Estimates from a network trained on simulations for real and hypothetical materials (not first-principles results)

ML-r2SCAN predicts that Pd at infinite dilution in α-Ta has a ΔH_sol (elemental solute reference) of -0.74 eV.

ML-HSE06 gives Ni2CoF7 (Pnma) an estimated E_gap of 3.04 eV.

ML-r2SCAN gives F2Gd2SSe (P-1) a bulk elastic modulus of 87 GPa.

ML-r2SCAN gives Ba2SnYb (Cmcm) a room-temperature resistivity of 104 μΩ cm.

ML-HSE06 gives Al2Li3O6V (C2/m) an estimated E_gap of 3.14 eV.

ML-r2SCAN gives a neutral vacancy on the Mo sublattice in Bi2MoTi6 (Fddd) (at the Mo-rich extreme) a formation enthalpy of 2.08 eV.

ML-r2SCAN+rVV10 gives Li(110) deposited on TaN-terminated ε-TaN-structured TaN(11−21) (remark: this method failed a lab check) a reversible work per unit area to separate the interface into two free surfaces of 2.19 J m⁻².

ML-r2SCAN and r2SCAN+rVV10 gives AgBaLaS3 (P21/m) an ε_∞ of 5.65.

an ML model of a dielectric-dependent hybrid+SOC gives the β-Al0.25In0.5Ga1.25O3/β-AlGaO3 heterojunction grown on β-Ga2O3(−201) (remark: this method failed a lab check) a conduction band step from β-Al0.25In0.5Ga1.25O3 to β-AlGaO3 of 0.88 eV.

ML-r2SCAN with HSE06 band edges gives a substitutional Ca impurity at the Sr site in O3SiSr (P-1) (remark: further charges may be stable) an E(0/-) - E_VBM of 6.16 eV.

ML-r2SCAN+rVV10 with HSE06 band edges gives monolayer PtSe2 on Ru(11-20) (remark: this method failed a lab check) a Schottky barrier to the conduction band of 1.53 eV.

ML-r2SCAN+U predicts that AlCrO6U (P-31c) has a formation energy of -3.02 eV atom⁻¹.

ML-r2SCAN+D3 gives amorphous Si20Se11Te41S28 (remark: a learned potential made the glass) a formation energy per atom of -0.25 eV atom⁻¹.

an ML model of a dielectric-dependent hybrid+SOC predicts that the Ca0.5Pb0.5TiO3/SrSnO3 heterojunction grown on AgSbO3(001) (remark: this method failed a lab check) has a conduction band step from Ca0.5Pb0.5TiO3 to SrSnO3 of 0.30 eV.

ML-HSE06 predicts that Li2Ca2US6 (C2/m) has an estimated E_gap of 2.34 eV.

ML-r2SCAN predicts that amorphous SiO2/HfO2 with a mixed-oxide dipole layer (50% Mo, 50% Sc) (remark: a learned potential made the glass; this method failed a lab check; the HfO2 is largely crystalline) has a ΔV_T of -0.162 V.

ML-r2SCAN gives the (011) surface of Er8Os5Cu3 (Pmm2) a work function Φ of 3.20 eV.

ML-PBEsol+U predicts that BiFe3Ge2O10 (I-42m) has a static ε_r of 26.8.

ML-r2SCAN predicts that Mn2Co2IrPtGa2 (P-4m2) has a bulk elastic modulus of 192 GPa.

ML-HSEsol gives CsKSe2 (Pmc21) an estimated E_gap of 2.14 eV.

ML-r2SCAN+rVV10 gives amorphous Zr54Y23H17N6 at 1.614 g/cm³ (remark: a learned potential made the glass) a modulus of elasticity of 59 GPa.

ML-r2SCAN predicts that Cs16Hg7O32RhSi8 (Cmm2) has an estimated E_gap of 1.03 eV.

ML-HSE06 predicts that F8Fr3Nb (I-42m) has an estimated E_gap of 6.07 eV.

ML-PBEsol predicts that the (120) surface of Si3Mg (P42/n) has an E_surf of 0.94 J m⁻².